These calculated values have been blurred a little, so none is exact

β-Ga2O3, F-on-O substitution and the Be-on-Ga substitution side by side / approximate HSE06 / ε(+1/0) referenced to the valence band edge: -0.13 eV